{"compound": "P4_2/mnm MoO2(100)/P2/c MgWO4(110) stack", "method": "ML-r2SCAN+rVV10", "remark": "this method failed a lab check", "work of separation [J/m²]": 1.10}